Approximate values: calculated results with some random noise added.

For substitutional Si on the Ge site at the GaAs/Ge(110) interface (1.46 x 10^14 cm^-2), the E(Ge site, 1st atomic layer of Ge) − E(main interface site) at the approximate r2SCAN level of theory is 0.00 eV.
For the crystalline Hf3MoN4–a-ZrO2 interface (remark: a learned potential made the glass), approximate r2SCAN gives the unrelaxed interfacial separation energy per unit area as about 3.24 J m-2.
With approximate r²SCAN+rVV10 with HSE06 band edges, the VBO (bottom layer − the top layer) for the 2D heterostructure MoS2/MoxW1−xSe2 (x = 0.75) (remark: this method failed a lab check: barrier for holes) is about 1.48 eV.
In approximate HSE06+SOC, the VBO (first layer − the second layer) associated with the junction between InP1−xSbx (x = 0.875) and InSb, pseudomorphic on InSb(001) (remark: a layer has next to no gap) is about 0.11 eV.
[approximate r2SCAN] The binding energy E_b for (Vac_{Zn}-Vac_{Zn})^4- from Vac_{Zn}^2- + Vac_{Zn}^2- (energy released on pairing) for a vacancy of Zn next to a vacancy of Zn in InGaZnO4 (P2/m, an ordered alloy) (remark: v_Zn–v_Zn(-4) may not be converged; v_Zn–v_Zn can rearrange into a lower defect) is -1.2 eV.
Density functional theory with approximate r²SCAN+rVV10 with HSE06 band edges puts the CBO (film − the substrate) for NiF2(110) (P42/mnm) on a ZnS(110) (F-43m) substrate at about 0.6 eV.
Density functional theory with approximate r2SCAN puts the binding energy E_b for (La_{Al}-Cu_{i})^3+ from La_{Al}^0 + Cu_{i}^3+ (energy released on pairing) for lanthanum incorporated on the aluminum sublattice neighboring copper in an interstitial position in α-aluminium oxide at 0.40 eV.
Estimated transition level ε(0/2-) measured from the VBM for aluminum incorporated on the hafnium sublattice neighboring indium incorporated on the hafnium sublattice in monoclinic hafnium dioxide (P21/c) (remark: the host may rearrange around Al_Hf–In_Hf(0)) (approximate r2SCAN): about 0.53 eV.
In this work, the lowest energy found relative to the nearest-neighbour configuration for defects 4.9 Å apart in charge state 0 for Be on In's site next to S on P's site in zinc-blende InP (F-43m) at the approximate r2SCAN level is 0.23 eV.
Next is germanium incorporated on the zirconium sublattice neighboring an oxygen interstitial in monoclinic zirconium oxide, where approximate r2SCAN puts the binding energy E_b for (Ge_{Zr}-O_{i})^+ from Ge_{Zr}^0 + O_{i}^+ (energy released on pairing) at 0.4 eV.
For substitutional germanium neighboring fluorine in an interstitial position in diamond cubic elemental silicon (Fd-3m), approximate r2SCAN gives the binding energy E_b for (Ge_{Si}-F_{i})^+ from Ge_{Si}^0 + F_{i}^+ (energy released on pairing) as about 0.26 eV.
The approximate r2SCAN impurity segregation energy (interface minus bulk GaN) for Sn in place of Ga or In at the interface of In0.25Ga0.75N on GaN(0001) (0.95×10¹⁴ per cm²) is -0.34 eV.
Note on the junction between Cd0.625Mg0.375S0.5625Te0.4375 and CdxMg1−xSe (x = 0.75), pseudomorphic on CdS0.5625Se0.4375(001): CBO (second layer − the first layer) with approximate HSE06+SOC is -0.48 eV.
As for a VRh3(111) (Pm-3m) contact to HfS2(0001) (P-3m1) (remark: this method failed a lab check: a barrier's change between two metals on one substrate), the Schottky barrier height for electrons with approximate r²SCAN+rVV10 with HSE06 band edges comes out at 0.2 eV.
